Estimated by a model fitted to DFT

We ran surrogate r²SCAN+rVV10 on P63/mmc NiAs(10-10) on Pm-3m ScAl3(111) and found that its interfacial work of separation is 1.96 J/m^2.
We ran surrogate r²SCAN+rVV10 on ZnSe(110) [F-43m] with a SrSn(010) [Cmcm] overlayer (remark: this method failed a lab check: work of separation) and found that its interfacial work of separation is 0.64 J/m^2.
When ThIr₅(0001) [P6/mmm] with a Zr₂Ni(110) [I4/mcm] overlayer is calculated with surrogate r²SCAN+rVV10, the interfacial work of separation is 6.78 J/m^2.
We ran surrogate r²SCAN+rVV10 on ThSiO₄(100) [I4₁/amd] with a FeCo(110) [Pm-3m] overlayer (remark: this method failed a lab check: work of separation) and found that its interfacial work of separation is 1.31 J/m^2.